# Output of a DFT surrogate for materials that may not exist

At the ML-r²SCAN+rVV10 on a learned potential's paths level, Ag migration by the interstitial mechanism in TaNbAg2P4Se12 (P21/m) (charge: 1, path: the easiest) shows a diffusion barrier of 0.44 eV. According to ML-HSE06 on a learned potential's paths, zinc diffusion via vacancies in N2ZnZr (I41/amd) (ion charge: 2, path: the easiest) has a diffusion barrier of 1.12 eV. According to ML-r²SCAN+U on a learned potential's paths, strontium diffusion via vacancies in Cd2O9P2Sr (C2) (ion charge: 2, path: the easiest) has a diffusion barrier of 2.18 eV. According to ML-r²SCAN on a learned potential's paths, palladium diffusion via vacancies in palladium(I) oxide (I4/mcm) (path: the easiest) has a diffusion barrier of 0.80 eV.